| formula | symmetry | case | method | remark | result |
|---|---|---|---|---|---|
| Y3VIr4 | P4/mmm | - | ML-DFT (r2SCAN) | - | bulk modulus 156 GPa |
| Hf3Sc3N5 | Cm | (1 1 1)-oriented surface | ML-DFT (r2SCAN) | - | surface energy 1.79 J/m² |
| TaN(100)/1L phosphorene | - | - | ML-r2SCAN+rVV10 | - | unrelaxed work of separation 2.99 J/m² |
| amorphous Ta21.9Y9.4O68.8 | - | - | ML-r2SCAN+rVV10 | a learned potential made the glass | Young's modulus 98 GPa |
| Pd3CaLi2 | P6/mmm | (20-21)-oriented surface | ML-DFT (r2SCAN) | - | work function 3.32 eV |
| Mo4Nb3Mg | P4/mmm | - | ML-DFT (r2SCAN) | - | plasma frequency 5.43 eV |
| HfScPO6 | P4_2nm | - | ML-DFT (r2SCAN) | - | electronic permittivity 4.12 |
| W24Ga6Ti3Mg14 | I4/mmm | Ti_W + W_Ti antisite pair, charge: 0 | ML-DFT (r2SCAN) | - | energy to exchange two nearby atoms -0.31 eV |
| amorphous Al20.4Y14.5Hf4.3O60.9 | - | - | ML-r2SCAN+rVV10 | a learned potential made the glass | formation energy -3.54 eV/atom |
| CuIn3O5 | Pbam | - | ML-r2SCAN+U | - | shear modulus 45.1 GPa |
| phosphorus trifluoride (PF3) | Cm | - | ML-hybrid DFT (HSE06) | - | estimated band gap 7.20 eV |
| TlSO2Cl | P2_1/m | - | ML-DFT (r2SCAN) | - | formation energy -1.00 eV per atom |
| AlNd2Os3Si9 | Fmm2 | - | ML-DFT (r2SCAN) | - | formation energy -0.50 eV per atom |
| amorphous Zr45Ta33Nb22 oxide | - | - | ML-DFT (r2SCAN) | a learned potential made the glass | static dielectric constant 21.6 |
| Rb2CsSbSe4 | I-42m | (110) surface | ML-DFT (r2SCAN) | - | adsorption energy of OOH by r2SCAN 3.88 eV |
| Er12Si5Se28 | P1 | (0 1 -1)-oriented surface | ML-r2SCAN+rVV10 | - | surface energy 0.65 J/m² |